Machine-learning estimates for materials that may not exist (not simulated directly).

| formula | symmetry | case | functional | remark | result |
|---|---|---|---|---|---|
| orthorhombic Be7SiN6 | Pmm2, #25 | V_Be^0, Be-rich chemical potentials | ML-r2SCAN | - | defect formation energy 3.9 eV |
| Al0.8125Ga0.1875P0.8125Sb0.1875/AlSb0.375As0.625, (001) orientation, at the in-plane lattice constant of GaAs0.4375P0.5625 | - | - | ML-HSE06+SOC | this method failed a lab check | CBO (second layer relative to the first layer) 0.0 eV |
| monoclinic potassium tantalum hydride (K2TaH7) | C2/c, #15 | (13-3) face | ML-r2SCAN | - | surface energy σ 0.2 J m-2 |
| Nb4N5 on O-terminated diamond(001) | - | - | ML-r2SCAN | - | interface energy per unit area -2.8 J m-2 |